ML estimates for real and hypothetical materials (not calculations).

[ML-r2SCAN] amorphous Ge7Nb69Se24 (remark: a learned potential made the glass): static relative permittivity ε_r = 18
[ML-r2SCAN] amorphous Y65Zr35 oxynitride with 41% N (remark: a learned potential made the glass): static relative permittivity ε_r = 23
[ML-r2SCAN] amorphous Si51Hf40Ca9 oxide (remark: a learned potential made the glass): static relative permittivity ε_r = 9
[ML-r2SCAN] a-H24La25N19Ta32 (mass density 2.484 g cm⁻³) (remark: a learned potential made the glass): static relative permittivity ε_r = 17
[ML-r2SCAN] a-S15Sb43Se42 (remark: a learned potential made the glass): static relative permittivity ε_r = 27
[ML-r2SCAN] a-As25S55Se20 (remark: a learned potential made the glass): static relative permittivity ε_r = 8
[ML-r2SCAN] a-Ta0.87Ge0.09Si0.04O2.435 (remark: a learned potential made the glass): static relative permittivity ε_r = 17
[ML-r2SCAN] a-HfO2-BaO-SiO2 (39 mol% BaO and 14 mol% SiO2, balance HfO2) (remark: a learned potential made the glass): static relative permittivity ε_r = 14
[ML-r2SCAN] a-TeO2-Al2O3-ZrO2 (20 mol% ZrO2 and 17.6 mol% Al2O3, balance TeO2) (remark: a learned potential made the glass): static relative permittivity ε_r = 15
[ML-r2SCAN] a-SiO2-Al2O3-B2O3 (21.4 mol% Al2O3 and 16.6 mol% B2O3, balance SiO2) (remark: a learned potential made the glass): static relative permittivity ε_r = 4.6
[ML-r2SCAN] amorphous Ta60Y31Lu9 oxide (remark: a learned potential made the glass): static relative permittivity ε_r = 18
[ML-r2SCAN] a-Si0.74Y0.26OxNy (N/(N+O) = 0.67) (remark: a learned potential made the glass): static relative permittivity ε_r = 11
[ML-r2SCAN] amorphous Sn84Si11In5 oxide (remark: a learned potential made the glass): static relative permittivity ε_r = 14
[ML-r2SCAN] a-In2O3-SnO2-GeO2 (41.8 mol% In2O3 and 14.2 mol% GeO2, balance SnO2) (remark: a learned potential made the glass): static relative permittivity ε_r = 15
[ML-r2SCAN] a-SrO-ZrO2-In2O3 (40.2 mol% ZrO2 and 8.7 mol% In2O3, balance SrO) (remark: a learned potential made the glass): static relative permittivity ε_r = 16
[ML-r2SCAN] a-Al2O3-HfO2-TiO2 (39.1 mol% HfO2 and 15.9 mol% TiO2, balance Al2O3) (remark: a learned potential made the glass): static relative permittivity ε_r = 13